Note: every value here is a machine-learned estimate of the named method's result; none was calculated or measured. Some random noise has been added.

Q: What is the ML-DFT-r2SCAN separation energy per unit area (after relaxation, impurity kept on the side that minimizes the energy) for Rh(001) in contact with In<sub>2</sub>O<sub>3</sub>(110) (bixbyite type) across an interface containing Cl impurities at 7.6e14 cm⁻² (remark: not checked against measurements)? A: 0.1 J/m2.
For Bi on a host lattice site at the interface of Y<sub>3</sub>Si<sub>5</sub> on Ge(001) (remark: an idealized interface), ML-DFT-r2SCAN gives the interface segregation energy as -1.77 eV.
The short answer is that the ML-DFT-HSE06 binding energy (cost of moving the two defects far apart, all species neutral) for the 1NN complex of one H atom in place of a host Mo atom with a single P atom replacing Mo in 1L MoTe<sub>2</sub> is about 1.4 eV.
We consider the Al interstitial adjacent to the Cu interstitial in monoclinic HfZrO<sub>4</sub> (Pc, chemically ordered alloy), for which the ML-DFT-HSE06 binding energy (positive if they attract) (between neutral defects) is -0.14 eV.
Going by ML-DFT-r2SCAN, the segregation energy per dopant atom for interstitial Ni at the interface between Ti<sub>2</sub>Cu<sub>3</sub> and Si(110) (remark: an idealized interface) should be -1.5 eV.
ML-DFT-r2SCAN energy of segregation (dopant at the optimal interface site minus dopant in the semiconductor) for the P-on-Si substitution at the boundary between Si(111) and a film of ScRu (remark: an idealized interface): about -1.0 eV.
At the ML-DFT-r2SCAN level, the work of separation (relaxed, with the impurity staying on whichever surface gives the lower energy) for the TiAl(101)/Al-terminated 211 MAX-structured V<sub>2</sub>AlC(0001) junction incorporating O at a dose of 1.1e15 cm^-2 (remark: not checked against measurements) is about 0.7 J/m2.
Based on ML-DFT-r2SCAN, the bulk-to-interface transfer energy (dopant energy at the best interface site minus that in the semiconductor) for Te substituting for Ge placed at the ScGe (CrB type)-on-Ge(111) interface (remark: an idealized interface) is estimated at about -2.29 eV.
The ML-r²SCAN+rVV10 data give the relaxed interfacial work of separation for Al<sub>3</sub>Sc(111) in contact with anti-CdI2-structured Ta<sub>2</sub>C(01-11) across an interface containing an amount of S equivalent to 0.29 ML (remark: this method has passed no lab check, and failed one on pairs that react) as 1.23 J/m2.
The short answer is that the ML-DFT-r2SCAN segregation energy (best interface site versus semiconductor bulk, negative values favour pile-up) for a single S interstitial at the interface that Si(110) forms with TiIr (remark: an idealized interface) is -1.8 eV.
Going by ML-DFT-r2SCAN, the relaxed work of adhesion for Ni(111)/rock salt-structured ZrN(110) with 12.4 atoms of O per square nanometre between film and substrate (remark: not checked against measurements) should be 1.3 J/m2.
In ML-DFT-HSE06, the binding energy Eb (positive if bound) for neutral pair from neutral constituents associated with a complex of substitutional Au and Cl at an interstitial site (Au_{Ge}–Clᵢ) in diamond-cubic germanium (Fd3̄m, No. 227) is 0.76 eV.
Property: segregation energy per atom (most stable interface position minus a position inside the semiconductor); system: interstitial vanadium at the plane of contact between Pt<sub>3</sub>Si and SiGe(001) (remark: an idealized interface); ML-DFT-r2SCAN value: -2.5 eV.
The work of separation (relaxed separated slabs minus the joined interface, per unit area, with the impurity on its preferred side) for Co(0001) on TaN(110) (rock salt type) with 5.5e14 atoms/cm² of Zr where the two meet (remark: this method has passed no lab check, and failed one on pairs that react), according to ML-r²SCAN+rVV10, is about 3.6 J/m2.
